Rough figures, taken from calculations and perturbed at random.

The segregation energy E_seg from the GaP interior for interstitial bromine at the interface of GaP grown on (001)-oriented silicon (1.69×10¹⁴ cm⁻²), according to approximate r²SCAN, is about -0.33 eV.
The predicted segregation energy E_seg from the In0.5Al0.5As interior for Sc_Al or Sc_In at the In0.5Al0.5As/InP(001) interface (0.72×10¹⁴ cm⁻²), using approximate r²SCAN, is -0.16 eV.
Based on approximate HSE06, the complex binding energy (energy released on pairing) for (Mg_{Al}-Sr_{La})[+2] formed from Mg_{Al}[+2] + Sr_{La}[0] for Mg on Al's site next to Sr on La's site in rhombohedral LaAlO3 (R-3c) (remark: the host may rearrange around Mg_Al–Sr_La(+2)) is estimated at 0.4 eV.
The entry for the N–Li complex (N_{As}–Li_{i}) in ZB GaAs records the approximate HSE06 complex binding energy (energy released on pairing) for neutral defects as about -0.17 eV.
Note that the approximate r²SCAN charge-state transition level (+1/0) referenced to the VBM for the La–Ti complex (LaZr–TiHf) in ordered Hf0.5Zr0.5O2 (Pc, no. 7, ordered alloy) (remark: the host may rearrange around La_Zr–Ti_Hf(+1)) is -0.30 eV.
For substitutional Se on Si site 1 of plane 1, with 4 Si nearest neighbors, in sample 19 of an amorphous Ti0.50Si0.50 contact to Si, approximate HSE06 + spin-orbit coupling gives the segregation energy relative to the bulk as -1.4 eV.
We report the approximate r2SCAN (VASP, relaxed) segregation energy relative to the bulk for substitutional Se on Ge site 1 of plane 4, with 4 Ge nearest neighbors, in sample 1 of an amorphous Ti0.50Ge0.50 contact to Ge as about -0.35 eV.
We report the approximate r2SCAN (VASP, relaxed) change in n-type Schottky barrier height for C_Si at the a-Ti0.33Si0.67/Si contact (sample 3, plane 1, site 2, neighbours: 1 Ti, 4 Si) as 0.15 eV.
In approximate r2SCAN with HSE06 band edges, the n-type Schottky barrier associated with Zr5Si3 on Si(111), with segregated Ba (remark: this method failed its lab check) is about 0.37 eV.
Note that the approximate HSE06 segregation energy E_seg from the In0.5Al0.5As interior for Si_Al or Si_In at the In0.5Al0.5As/InP(001) interface (1.43×10¹⁴ cm⁻²) is -0.21 eV.
For reference, the approximate r²SCAN migration barrier within the (0 0 1) plane for P diffusing interstitially in wurtzite ZnO (triply positive) (remark: In r2SCAN a form with the displaced host atom further from the guest, or the host further rearranged, lies up to 0.3 eV below the lowest compact form; At the lowest form or the saddle a carrier is only weakly bound, and spreads over much of the supercell) is about 1.68 eV.
For the barrier height for electrons going from InAs0.5P0.5 to In0.8125Ga0.1875As for the InAsP (50% P)/InGaAs (81.25% In) heterojunction grown on InAs0.5P0.5(001), the approximate HSE06 + spin-orbit coupling value is about -0.22 eV.
The approximate r²SCAN prediction for the dopant segregation energy (interface minus Si bulk) of interstitial lithium at the interface of Si0.75Ge0.25 grown on (001)-oriented silicon (0.84×10¹⁴ cm⁻²) (remark: the alloy is an ordered stand-in) is about -0.06 eV.
Question: For interstitial chlorine at the interface of Si0.5Ge0.5 grown on (001)-oriented germanium (1.55×10¹⁴ cm⁻²) (remark: the alloy is an ordered stand-in), what is the energy of an interstitial in bulk Ge relative to the main interface site in approximate HSE06? Answer: 0.2 eV.
The approximate r2SCAN+rVV10 with HSE06 band edges p-type Schottky barrier for a film of hexagonal V2AlC(0001) on orthorhombic FeSe2(001) (remark: this method failed a lab check: a barrier's change between two metals on one substrate) is 1.52 eV.
We report the approximate PBE0 complex binding energy (energy released on pairing) for (Mg_{Al}-Mg_{Al})[-2] formed from Mg_{Al}[-1] + Mg_{Al}[-1] for the Mg–Mg complex (MgAl–MgAl) in alpha-Al2O3 as -0.34 eV.
The value we adopt for the approximate r²SCAN activation energy for diffusion (Ea) of W migration by the vacancy mechanism in Cu (Fm-3m, fcc, on Cu's site, paired with a vacancy of Cu) is about 1.97 eV.
For B for Si in the film (site 4, with 3 Ti, 1 Ge and 2 Si as neighbours) at a contact of amorphous Ti0.50(Si,Ge)0.50 on Si0.5Ge0.5, wide sample 9, the segregation energy relative to the bulk at the approximate r2SCAN (VASP, relaxed, k points: 3) level of theory is about -0.3 eV.
